These calculated values have been blurred a little, so none is exact

approximate HSE06 hybrid DFT gives a Si-on-Hf substitution in monoclinic hafnium(IV) oxide (remark: some electrons of Si_Hf(-2) may be the host's own) a (1-/2-) CTL above the VBM of 5.25 eV.